Properties predicted by machine learning for materials that may not exist (not simulated directly):

RhGe on BeTe(001)
functional: ML-r²SCAN with HSE06 band edges
remark: this method failed a lab check
electron barrier: 2.0 eV

In(101)–monolayer α-In$_{2}$Se$_{3}$ (octahedral In down) interface
functional: ML-r²SCAN+rVV10
unrelaxed work of separation: 0.5 J/m²

InP(110) deposited on Li$_{3}$P(0001)
functional: ML-r²SCAN+rVV10 with HSE06 band edges
valence offset (film less substrate): -0.3 eV

CuAu(101)/monoclinic tungsten trioxide-structured WO$_{3}$(010)
functional: ML-r²SCAN+rVV10 with HSE06 band edges
electron barrier: 0.1 eV

In0.1875Ga0.8125As/GaAs0.75P0.25 on GaP(001)
functional: ML-HSE06 + spin-orbit coupling
remark: this method failed a lab check
electron barrier from the first layer into the second: 0.3 eV

Zn$_{2}$Sc$_{2}$S$_{5}$ (R3m)
functional: ML-DFT-r2SCAN
mean lattice thermal conductivity with one isotope of each element at 300 K by the Boltzmann equation in r2SCAN: 7 W/(m K)

InCl$_{3}$ (indium trichloride) (Fddd), temperature: 300
functional: ML-DFT-r2SCAN
mean lattice thermal conductivity with one isotope of each element at 300 K by the Boltzmann equation in r2SCAN: 1.6 W/(m K)

KMoO(P$_{2}$O$_{7}$) (P2$_{1}$/c), (210) surface, from the bulk band edges
functional: ML-r²SCAN+U
ionization energy: 7.3 eV

Gd3GaO6 (Cmc21)
functional: ML-HSE06, on the structure from r²SCAN
electronic permittivity: 3.8

Ti (P63/mmc), dilute As solute
functional: ML-DFT-r2SCAN
heat of solution from its element: -1.7 eV

Sr$_{4}$ZrO$_{6}$ (R$\bar{3}$c), migration of the strontium vacancy, ion charge: 2, path: the easiest
functional: ML-r²SCAN on a learned potential's paths
migration barrier: 1.5 eV

In$_{3}$SbS$_{6}$ (P2$_{1}$/m), (012) surface
functional: ML-r²SCAN+rVV10
surface energy: 0.4 J/m2